Surrogate-model predictions

* NiSb(0001) on a Pd$_3$Te$_2$(110) substrate: estimated r2SCAN+rVV10 work of separation per unit area 2.62 J m-2
* Ca$_4$P$_2$O(001) on an AlTaO$_4$(001) substrate: estimated r2SCAN+rVV10 work of separation per unit area 1.06 J m-2
* Na(110)/TaN-terminated TaN(11$\bar{2}$1) (ε-TaN structure): estimated r2SCAN+rVV10 (remark: this method has passed no lab check, and failed one on pairs that react) interface separation energy 1.19 J m-2
* HoRh(110) on a PrCd(111) substrate: estimated r2SCAN+rVV10 work of separation per unit area 2.29 J m-2
* LaN(100) on a RbAlF$_4$(111) substrate: estimated r2SCAN+rVV10 work of separation per unit area 0.73 J m-2
* Ta$_2$Se(001) on a BaTe$_2$(112) substrate: estimated r2SCAN+rVV10 (remark: this method failed a lab check: work of separation) work of separation per unit area 0.42 J m-2
* I4/mmm TiAl3(001) on R-3m MgCN2(01-12): estimated r2SCAN+rVV10 (remark: this method failed a lab check: work of separation) work of separation per unit area 0.78 J m-2
* KBr(100) on a NdPdBi(110) substrate: estimated r2SCAN+rVV10 work of separation per unit area 0.47 J m-2